* In0.9375Ga0.0625P/MgS0.375Se0.625 on InP(001): ML-HSE06 with spin–orbit coupling (remark: this method failed a lab check) hole barrier from the first layer into the second 1.45 eV
* GaAs0.3125Sb0.6875/In0.875Al0.125P on InP(001): ML-HSE06 with spin–orbit coupling (remark: this method failed a lab check) hole barrier from the first layer into the second 1.04 eV
* InxGa1−xAs (x = 0.9375)–In0.3125Al0.25Ga0.4375As heterointerface, (110) orientation, at the in-plane lattice constant of GaSb: ML-HSE06 with spin–orbit coupling (remark: this method failed a lab check) hole barrier from the first layer into the second -0.07 eV
* In0.1875Ga0.8125As0.25Sb0.75–AlSb heterointerface, (001) orientation, at the in-plane lattice constant of AlAs0.8125Sb0.1875: ML-HSE06 with spin–orbit coupling (remark: this method failed a lab check) hole barrier from the first layer into the second 0.32 eV
* Zn0.875Mg0.125Se/Zn0.4375Cd0.5625S on In0.75Ga0.25P(001): ML-HSE06 with spin–orbit coupling (remark: this method failed a lab check) hole barrier from the first layer into the second 0.47 eV
* InxAl1−xSb (x = 0.25)–InxAl1−xSb (x = 0.5625) heterointerface, (001) orientation, at the in-plane lattice constant of InAs0.875P0.125: ML-HSE06 with spin–orbit coupling (remark: this method failed a lab check) hole barrier from the first layer into the second -0.21 eV
* In0.5Al0.3125Ga0.1875As/In0.4375Al0.3125Ga0.25As on InP(110): ML-HSE06 with spin–orbit coupling (remark: this method failed a lab check) hole barrier from the first layer into the second -0.01 eV
* GaAs1−xSbx (x = 0.625)–In0.4375Al0.0625Ga0.5As heterointerface, (001) orientation, at the in-plane lattice constant of AlAs0.6875Sb0.3125: ML-HSE06 with spin–orbit coupling (remark: this method failed a lab check) hole barrier from the first layer into the second 0.60 eV
* MgS/In0.125Ga0.875As on In0.5Al0.5As0.0625P0.9375(001): ML-HSE06 with spin–orbit coupling (remark: this method failed a lab check) hole barrier from the first layer into the second -2.38 eV
* InAs0.25P0.75/GaSb on In0.75Al0.25As(001): ML-HSE06 with spin–orbit coupling (remark: this method failed a lab check) hole barrier from the first layer into the second -0.98 eV
* MgS1−xSex (x = 0.1875)–AlAs1−xPx (x = 0.5) heterointerface, (001) orientation, at the in-plane lattice constant of GaSb: ML-HSE06 with spin–orbit coupling (remark: this method failed a lab check) hole barrier from the first layer into the second -1.66 eV
* Si1−xGex (x = 0.40625)–Si1−xGex (x = 0.5625) heterointerface, (001) orientation, at the in-plane lattice constant of Ge: ML-HSE06 with spin–orbit coupling (remark: this method failed a lab check) hole barrier from the first layer into the second -0.08 eV
* AlSb–In0.1875Al0.8125As0.25Sb0.75 heterointerface, (001) orientation, at the in-plane lattice constant of InP: ML-HSE06 with spin–orbit coupling (remark: this method failed a lab check) hole barrier from the first layer into the second 0.07 eV
* GaSb–Al0.5Ga0.5As0.375Sb0.625 heterointerface, (001) orientation, at the in-plane lattice constant of InAs: ML-HSE06 with spin–orbit coupling (remark: this method failed a lab check) hole barrier from the first layer into the second 0.34 eV
* In0.1875Al0.0625Ga0.75N/Al0.1875Ga0.8125N on ZnO(0001): ML-HSE06 with spin–orbit coupling (remark: this method failed a lab check) hole barrier from the first layer into the second 0.19 eV
* In0.0625Ga0.9375As0.5P0.5–Cd0.3125Mg0.6875S0.0625Se0.9375 heterointerface, (001) orientation, at the in-plane lattice constant of GaAs: ML-HSE06 with spin–orbit coupling (remark: this method failed a lab check) hole barrier from the first layer into the second 1.18 eV
* GaAs0.625P0.1875Sb0.1875–Si1−xSnx (x = 0.125) heterointerface, (110) orientation, at the in-plane lattice constant of GaAs: ML-HSE06 with spin–orbit coupling (remark: this method failed a lab check) hole barrier from the first layer into the second 0.05 eV
* Al0.6875Ga0.3125As0.375Sb0.625/Zn0.25Cd0.1875Mg0.5625Se on InP(001): ML-HSE06 with spin–orbit coupling (remark: this method failed a lab check) hole barrier from the first layer into the second 1.75 eV
* GaAs1−xSbx (x = 0.75)–InAs1−xPx (x = 0.75) heterointerface, (001) orientation, at the in-plane lattice constant of In0.0625Al0.9375P: ML-HSE06 with spin–orbit coupling (remark: this method failed a lab check) hole barrier from the first layer into the second 1.04 eV
* In0.5625Ga0.4375As/AlSb on GaSb(001): ML-HSE06 with spin–orbit coupling (remark: this method failed a lab check) hole barrier from the first layer into the second -0.03 eV
* In0.5625Ga0.4375As0.6875Sb0.3125–In0.8125Ga0.1875As0.8125P0.1875 heterointerface, (001) orientation, at the in-plane lattice constant of GaAs: ML-HSE06 with spin–orbit coupling (remark: this method failed a lab check) hole barrier from the first layer into the second 0.49 eV
* AlAs1−xPx (x = 0.5)–InxGa1−xP (x = 0.9375) heterointerface, (001) orientation, at the in-plane lattice constant of GaP: ML-HSE06 with spin–orbit coupling (remark: this method failed a lab check) hole barrier from the first layer into the second -0.52 eV
* AlxGa1−xP (x = 0.3125)–GaAs1−xPx (x = 0.375) heterointerface, (110) orientation, at the in-plane lattice constant of GaP: ML-HSE06 with spin–orbit coupling (remark: this method failed a lab check) hole barrier from the first layer into the second -0.71 eV
* Si0.25Ge0.75/GaAs0.5Sb0.5 on Si0.4375Ge0.5625(001): ML-HSE06 with spin–orbit coupling (remark: this method failed a lab check) hole barrier from the first layer into the second -0.28 eV
* In0.5Al0.4375Ga0.0625As–AlAs1−xSbx (x = 0.4375) heterointerface, (001) orientation, at the in-plane lattice constant of InP: ML-HSE06 with spin–orbit coupling (remark: this method failed a lab check) hole barrier from the first layer into the second -0.18 eV
* HgxMg1−xS (x = 0.125)–Al0.25Ga0.75As0.75Sb0.25 heterointerface, (001) orientation, at the in-plane lattice constant of Si0.75Ge0.25: ML-HSE06 with spin–orbit coupling (remark: this method failed a lab check) hole barrier from the first layer into the second -2.32 eV
* Al0.1875Ga0.8125As0.0625Sb0.9375–HgxMg1−xSe (x = 0.4375) heterointerface, (110) orientation, at the in-plane lattice constant of InAs: ML-HSE06 with spin–orbit coupling (remark: this method failed a lab check) hole barrier from the first layer into the second 1.48 eV
* InxGa1−xAs (x = 0.625)–Al0.625Ga0.375As0.6875Sb0.3125 heterointerface, (001) orientation, at the in-plane lattice constant of GaSb: ML-HSE06 with spin–orbit coupling (remark: this method failed a lab check) hole barrier from the first layer into the second -0.05 eV
* InxAl1−xP (x = 0.8125)–InxAl1−xAs (x = 0.625) heterointerface, (001) orientation, at the in-plane lattice constant of GaSb: ML-HSE06 with spin–orbit coupling (remark: this method failed a lab check) hole barrier from the first layer into the second -0.19 eV
* In0.875Al0.125P0.625Sb0.375/In0.5625Al0.4375As0.3125Sb0.6875 on InAs(110): ML-HSE06 with spin–orbit coupling (remark: this method failed a lab check) hole barrier from the first layer into the second -0.29 eV
* InP1−xSbx (x = 0.4375)–Al0.5625Ga0.4375As0.0625Sb0.9375 heterointerface, (001) orientation, at the in-plane lattice constant of InAs: ML-HSE06 with spin–orbit coupling (remark: this method failed a lab check) hole barrier from the first layer into the second -0.10 eV
* In0.3125Ga0.6875As0.25P0.75/In0.3125Al0.4375Ga0.25As on GaSb(001): ML-HSE06 with spin–orbit coupling (remark: this method failed a lab check) hole barrier from the first layer into the second 0.10 eV